Predictions of a model fitted to DFT for real and hypothetical materials (not simulated directly)

We ran ML-r2SCAN+rVV10 on rhombohedral Nb3S4 (space group R-3) and found that its shear modulus is 58 GPa.